formula & symmetry & functional & piezoelectric voltage constant g$_{33}$ maximized over crystal orientation [mV m/N] \\
\hline
Ba3Ga4O9 & R32 & ML-r2SCAN & 18 \\
Sr$_{2}$ZnAs$_{2}$ & #36 & ML-r2SCAN & 147 \\
ordered Bi$_{2}$Te$_{1.5}$S$_{1.5}$ & #8 & ML-r2SCAN+rVV10 and r2SCAN & 58 \\
Lu17PtAl6O36 & P1 & ML-r2SCAN & 19 \\
Sb2Se2Te & R3m & ML-r2SCAN+rVV10 and r2SCAN & 68 \\
CaAg$_{2}$GeOS$_{3}$ & #1 & ML-r2SCAN+rVV10 and r2SCAN & 138 \\
K$_{3}$Y$_{5}$Tl$_{2}$P$_{6}$S$_{22}$ & #1 & ML-r2SCAN & 104 \\
Cu$_{2}$ZnIn$_{2}$S$_{5}$ & #8 & ML-r2SCAN & 33 \\
CsLuP2S6 & P21 & ML-r2SCAN & 48 \\
K$_{5}$Pr$_{4}$Si$_{4}$O$_{16}$F & #82 & ML-r2SCAN & 9 \\
Na2MgSi & P-43m & ML-r2SCAN & 12 \\
LaSc$_{3}$V$_{4}$O$_{16}$ & #21 & ML-r2SCAN & 3 \\